{"compound": "PrZr₃F₁₅", "space_group": "R3m", "method": "ML-PBEsol+U", "clamped-ion polarisability [Å³ per formula unit]": 23}